# Neural-network predictions for materials that may not exist

When Cr3VZn8 (R-3m) is calculated with ML-r2SCAN, the modulus of elasticity in tension is 153 GPa.

When Ga2GeLa (P4/mmm) is calculated with ML-r2SCAN, the modulus of elasticity in tension is 93 GPa.